Approximate values from a learned model for known or invented materials (not first-principles results).

amorphous aluminum strontium lutetium hafnium oxynitride (Al₀.₄₁Sr₀.₂₃Lu₀.₁₉Hf₀.₁₇O₁.₀₆₉N₀.₂₆₇) by ML-r²SCAN+rVV10 (remark: a learned potential made the glass) → Young's modulus 107 GPa
AlCuRhTi (space group F4̄3m, no. 216) by ML-DFT-r2SCAN → shear modulus 54 GPa
amorphous Sc51Si34Ti15 oxide by ML-DFT-r2SCAN (remark: a learned potential made the glass) → static dielectric constant 13.0
junction between AlAs₀.₃₁₂₅P₀.₆₈₇₅ and Zn₀.₆₂₅Mg₀.₃₇₅Se (substrate: In₀.₅₆₂₅Ga₀.₄₃₇₅P(110)) by ML-HSE06+SOC (remark: this method failed a lab check) → electron barrier from the first layer into the second 0.10 eV
Mg₂S₃Sr (space group P3̄m1, no. 164), cobalt at the magnesium position by ML-DFT-HSE06 (remark: further charges may be stable) → transition level above valence band (+1/0) 0.43 eV
La6IrIn5 (space group Immm) by ML-DFT-r2SCAN → shear modulus 19.4 GPa
BiK₃O₃ (space group I4̄3m, no. 217), bismuth-on-potassium antisite defect, at the chemical potential limit most favorable to the defect by ML-r²SCAN with HSE06 band edges (remark: further charges may be stable) → formation energy with Fermi level in mid gap 1.56 eV
Ca3Zn2Ag6Au (space group I4/mmm) by ML-DFT-r2SCAN → bulk modulus 64 GPa
RaAgO2 (space group P-1), at 300 K by ML-DFT-r2SCAN → isotopically pure lattice thermal conductivity 2.07 W/(m K)
Ca₃OSn (space group Pm3̄m, no. 221) by ML-r²SCAN+rVV10 → mean linear thermal expansion at 300 K 14.3 ppm/K
Au₃BaCo₃Dy₂ (space group I4₁/acd, no. 142), (112) surface by ML-DFT-r2SCAN → work function 3.08 eV
La4Pt5Au2 (space group P2/m) by ML-DFT-r2SCAN → plasma frequency 3.13 eV